Output of a DFT surrogate for materials that may not exist (not calculations):

ML-r²SCAN with HSE06 band edges run on Co2GeS3 (Cc), cobalt interstitial, at the chemical potential limit most favorable to the defect (remark: further charges may be stable) finished: formation energy with Fermi level in mid gap = 1.70 eV
ML-r²SCAN+rVV10 with HSE06 band edges run on Be2SnGeP4 (P-4m2), V on Be's site, in the growth that favours it most (remark: further charges may be stable) finished: formation energy with Fermi level in mid gap = 1.52 eV
ML-r²SCAN with HSE06 band edges run on Ga3AlP4 (P-43m), Fe on Al's site, in the growth that favours it most (remark: further charges may be stable) finished: formation energy with Fermi level in mid gap = 1.35 eV
ML-r²SCAN with HSE06 band edges run on Hf2Ag3Si3P6 (I-43m), oxygen-on-phosphorus substitution, at the chemical potential limit most favorable to the defect (remark: further charges may be stable) finished: formation energy with Fermi level in mid gap = 2.52 eV